Crystal  Space group  Theory  Remark  Top optical phonon [cm⁻¹]
KBaHgAs  F-43m  ML-r2SCAN+rVV10  without LO-TO splitting  123
Sc2MgIrO6  P21/c  ML-r²SCAN  without LO-TO splitting  695
AlInO6Sc2  Cm, #8  ML-r²SCAN  without LO-TO splitting  732
Br6MnV2  Pnna, #52  ML-r2SCAN+U+rVV10  without LO-TO splitting  260
Ca6Fe6Ga7N18Y  P6_3/mmc, #194  ML-r²SCAN  without LO-TO splitting  812
RbK3Cu2P2  Pm  ML-HSEsol  without LO-TO splitting  367
BiInO16Ta2Ti4  P2_1/c, #14  ML-r²SCAN  without LO-TO splitting  877
Ba3Ga2O6  P21/m  ML-HSE  without LO-TO splitting  729